{"formula": "cubic NaCl(100) on a rhombohedral KPrO₂(101̄4) substrate, coincidence cell 2", "xc": "ML-r²SCAN+rVV10 with HSE06 band edges", "remark": "4f levels left out", "valence-band offset (NaCl minus KPrO₂) [eV]": -2.0}
{"formula": "K(110) on Y₂SiO₅(001)", "xc": "ML-r²SCAN+rVV10", "remark": "this method failed a lab check", "work of interfacial separation per unit area [J/m2]": 0.6}
{"formula": "tetragonal ZrH₂(101) on a monoclinic SrBi₂O₄(100) substrate", "xc": "ML-r²SCAN+rVV10", "remark": "this method failed a lab check", "interface separation energy [J/m2]": 0.6}
{"formula": "HoSc2Sn2Ge4", "sg": "P3m1", "xc": "ML-GGA-PBEsol", "rigidity modulus [GPa]": 39}
{"formula": "Ca₄Sb₂O", "sg": "I4/mmm", "case": "selenium on the antimony site (SeSb)", "xc": "ML-HSE", "remark": "further charges may be stable", "(1+/0) thermodynamic transition level above the valence band edge [eV]": 1.6}
{"formula": "Al₀.₆₈₇₅Ga₀.₃₁₂₅P₀.₈₇₅Sb₀.₁₂₅/ZnSe₀.₈₁₂₅Te₀.₁₈₇₅, pseudomorphic on AlP₀.₇₅Sb₀.₂₅(001)", "xc": "ML-HSE06 + spin-orbit coupling", "remark": "this method failed a lab check", "conduction-band offset (ZnSe₀.₈₁₂₅Te₀.₁₈₇₅ minus Al₀.₆₈₇₅Ga₀.₃₁₂₅P₀.₈₇₅Sb₀.₁₂₅) [eV]": 0.1}
{"formula": "C₅H₆N₂OS", "sg": "P2₁/c", "case": "at 300 K", "xc": "ML-r²SCAN", "κ_lat without phonon-isotope scattering [W m-1 K-1]": 1.5}
{"formula": "amorphous S44Ta39Al17 oxide", "xc": "ML-r²SCAN", "remark": "a learned potential made the glass", "energy of formation per atom [eV atom⁻¹]": -2.6}
{"formula": "film of a-Lu₀.₉Y₀.₁O₁.₅ on InAs", "xc": "ML-r²SCAN with hybrid band edges", "remark": "a learned potential made the glass; this method failed a lab check", "conduction band offset (Lu₀.₉Y₀.₁O₁.₅ relative to InAs) [eV]": 3.1}
{"formula": "HgAu₂GeS₄", "sg": "Pmn2₁", "xc": "ML-HSE", "optical permittivity ε_opt": 7.0}
{"formula": "Ba3Zr2TaN6", "sg": "C2/m", "xc": "ML-r²SCAN", "intraband plasma frequency [eV]": 3.3}
{"formula": "Mo(110) on Al2SiO5(001) (andalusite structure)", "xc": "ML-r²SCAN+rVV10 with HSE06 band edges", "n-type Schottky barrier [eV]": 3.2}